{"compound": "Y4MnGa12", "space_group": "Im-3m", "method": "ML-DFT-r2SCAN", "formation enthalpy [eV per atom]": -0.55}
{"compound": "Ir₃W/amorphous silica interface", "method": "ML-DFT-r2SCAN", "remark": "a learned potential made the glass", "rigid work of separation [J/m^2]": 0.77}
{"compound": "ZnAlAsSe", "space_group": "Pmm2", "method": "ML-r²SCAN+rVV10", "hole eff. mass [m_0]": 0.42}
{"compound": "Dy2Mn3Co8Si10", "space_group": "Cmm2", "method": "ML-DFT-r2SCAN", "formation enthalpy [eV per atom]": -0.55}